Machine-learning estimates, not calculations

* interface between Al(111) and Al-terminated Ti$_{2}$AlN(0001) (211 MAX type): ML-r2SCAN+rVV10 (remark: this method has passed no lab check, and failed one on pairs that react) work of separation 2.13 J/m²
* hexagonal MnSb(10-10)/fcc Ag(110) interface: ML-r2SCAN+rVV10 work of separation 1.65 J/m²
* orthorhombic RbO(001)/rhombohedral CsICl$_{2}$(12-32) interface: ML-r2SCAN+rVV10 work of separation 0.32 J/m²
* P-31m Ta2N(0001) on P-3m1 SrMg2Sb2(0001): ML-r2SCAN+rVV10 (remark: this method failed a lab check: work of separation) work of separation 1.97 J/m²
* cubic ScNiBi(110)/brownmillerite Ba$_{2}$In$_{2}$O$_{5}$(100) interface: ML-r2SCAN+rVV10 work of separation 2.52 J/m²
* P63/mmc Tl(10-10) on P4/mbm Nb3B2(110): ML-r2SCAN+rVV10 work of separation 2.34 J/m²
* cubic BaF$_{2}$(110)/cubic ScPtSb(110) interface: ML-r2SCAN+rVV10 work of separation 1.1 J/m²
* tetragonal TiAl(101)/orthorhombic Y$_{3}$Ge$_{5}$(011) interface: ML-r2SCAN+rVV10 work of separation 2.52 J/m²
* interface between Cr(110) and LiGaO$_{2}$(010) (β-NaFeO2 type): ML-r2SCAN+rVV10 (remark: this method failed a lab check: a work of adhesion's change between two substrates) work of separation 2.25 J/m²
* P63/mmc PdTe(10-10) on Pnma SrZnO2(100): ML-r2SCAN+rVV10 (remark: this method failed a lab check: work of separation) work of separation 0.54 J/m²
* interface between Os(0001) and In$_{2}$O$_{3}$(0001) (corundum structure): ML-r2SCAN+rVV10 (remark: this method failed a lab check: a work of adhesion's change between two substrates) work of separation 1.26 J/m²
* interface between Zr(0001) and Ni$_{2}$B(101) (CuAl2 type): ML-r2SCAN+rVV10 (remark: this method has passed no lab check, and failed one on pairs that react) work of separation 4.71 J/m²
* hexagonal VP(10-10)/tetragonal Sr$_{2}$TiO$_{4}$(001) interface: ML-r2SCAN+rVV10 (remark: this method failed a lab check: work of separation) work of separation 0.44 J/m²
* Fm-3m CoSi2(110) on Cmcm BaPd(111): ML-r2SCAN+rVV10 work of separation 2.18 J/m²
* monoclinic Sb$_{2}$AsS$_{2}$(20-1)/cubic LiCl(100) interface: ML-r2SCAN+rVV10 work of separation 0.3 J/m²
* fcc Co(111)/hexagonal Pd$_{2}$Ge(11-21) interface: ML-r2SCAN+rVV10 work of separation 3.28 J/m²
* cubic YZn(100)/rock-salt HoAs(100) interface: ML-r2SCAN+rVV10 work of separation 1.93 J/m²
* cubic VH$_{2}$(111)/hexagonal NaO(0001) interface: ML-r2SCAN+rVV10 (remark: this method failed a lab check: work of separation) work of separation 0.97 J/m²
* orthorhombic BaZnF$_{4}$(010)/tetragonal MnO$_{2}$(100) interface: ML-r2SCAN+rVV10 work of separation 0.91 J/m²
* trigonal Ni$_{2}$In$_{3}$(01-11)/monoclinic Nb$_{6}$C$_{5}$(021) interface: ML-r2SCAN+rVV10 work of separation 2.39 J/m²
* tetragonal NbAs(001)/tetragonal BaO$_{2}$(001) interface: ML-r2SCAN+rVV10 (remark: this method failed a lab check: work of separation) work of separation 4.34 J/m²
* tetragonal NbTe$_{4}$(111)/L12 HfIr$_{3}$(111) interface: ML-r2SCAN+rVV10 work of separation 2.51 J/m²
* L10 MnPt(001)/orthorhombic Sr$_{3}$P$_{4}$(100) interface: ML-r2SCAN+rVV10 (remark: this method failed a lab check: work of separation) work of separation 2.29 J/m²
* Fm-3m Ac(100) on R-3 Ba2BiSbO6(01-12): ML-r2SCAN+rVV10 (remark: this method failed a lab check: work of separation) work of separation 1.01 J/m²
* P-3m1 ZrS2(0001) on F-43m SiC(111)B: ML-r2SCAN+rVV10 work of separation 0.84 J/m²
* Fm-3m PbF2(110) on I41/amd TiO2(101): ML-r2SCAN+rVV10 work of separation 0.73 J/m²
* F-43m CdTe(110) on C2/m HgCdO2(010): ML-r2SCAN+rVV10 work of separation 0.66 J/m²
* orthorhombic Ag$_{2}$GeS$_{3}$(010)/hexagonal MoSe$_{2}$(0001) interface: ML-r2SCAN+rVV10 work of separation 0.32 J/m²
* Pm-3m Pd3Sn(110) on Fm-3m Cu(100): ML-r2SCAN+rVV10 work of separation 3.14 J/m²
* rhombohedral Sb$_{2}$Te$_{3}$(0001)/hexagonal ZnS(0001)A interface: ML-r2SCAN+rVV10 work of separation 0.4 J/m²
* Fm-3m LaSb(100) on Im-3m V(110): ML-r2SCAN+rVV10 work of separation 2.24 J/m²
* cubic BaTe(100)/trigonal TiS$_{2}$(0001) interface: ML-r2SCAN+rVV10 work of separation 0.46 J/m²